formula  space group  system  functional  result
monoclinic SrAl2In2O7  C2/c, No. 15  temperature: 300  ML-r2SCAN meta-GGA  r2SCAN-BTE orientationally averaged lattice thermal conductivity at 300 K in the isotopically pure limit 3.13 W m⁻¹ K⁻¹
Pb5Bi2Se8  P-3m1  -  ML-r2SCAN meta-GGA  r2SCAN-BTE orientationally averaged lattice thermal conductivity at 300 K in the isotopically pure limit 0.90 W m⁻¹ K⁻¹
trigonal Ca2Mg(CO3)3  P-3c1, No. 165  -  ML-r2SCAN meta-GGA  r2SCAN-BTE orientationally averaged lattice thermal conductivity at 300 K in the isotopically pure limit 3.08 W m⁻¹ K⁻¹
rhombohedral K4NiAs2  R-3m, No. 166  temperature: 300  ML-r2SCAN+rVV10  r2SCAN-BTE orientationally averaged lattice thermal conductivity at 300 K in the isotopically pure limit 1.19 W m⁻¹ K⁻¹
monoclinic Ho6MnZnGa10O26  Pm, No. 6  300 K  ML-r2SCAN meta-GGA  lattice thermal conductivity without isotope scattering 6.0 W m⁻¹ K⁻¹
trigonal CsKSeS  P3m1, No. 156  -  ML-r2SCAN+rVV10  r2SCAN-BTE orientationally averaged lattice thermal conductivity at 300 K in the isotopically pure limit 0.88 W m⁻¹ K⁻¹
monoclinic Ti6Si2O15  P21/c, No. 14  temperature: 300  ML-r2SCAN meta-GGA  r2SCAN-BTE orientationally averaged lattice thermal conductivity at 300 K in the isotopically pure limit 4.9 W m⁻¹ K⁻¹
monoclinic Sr2Cu(BO3)2  C2/m, No. 12  300 K  ML-r2SCAN+U  lattice thermal conductivity without isotope scattering 3.4 W m⁻¹ K⁻¹
triclinic Cs3Na2AlH8  P-1, No. 2  300 K  ML-r2SCAN meta-GGA  lattice thermal conductivity without isotope scattering 1.11 W m⁻¹ K⁻¹
tetragonal MgMnTlO4  P4122, No. 91  300 K  ML-r2SCAN+U  lattice thermal conductivity without isotope scattering 5.5 W m⁻¹ K⁻¹
hexagonal SrAs  P-62m, No. 189  300 K  ML-r2SCAN+rVV10  lattice thermal conductivity without isotope scattering 4.3 W m⁻¹ K⁻¹
LiNbO3-type magnesium metastannate  -  300 K  ML-r2SCAN meta-GGA  lattice thermal conductivity without isotope scattering 18.7 W m⁻¹ K⁻¹